Machine-learning estimates, not calculations

monoclinic HfO2, niobium atom occupying a hafnium site paired with a copper atom at an interstitial site
functional: ML-HSE06
complex binding energy, Nb_Hf(-1) + Cu_i(+1) → Nb_Hf–Cu_i(0): 0.75 eV